According to ML-HSE06 + SOC, the Hg0.5Cd0.5Se0.6875Te0.3125/In0.25Al0.75Sb interface on GaSb(001) (remark: this method failed a lab check) has a valence band offset of Hg0.5Cd0.5Se0.6875Te0.3125 with respect to In0.25Al0.75Sb of -0.51 eV.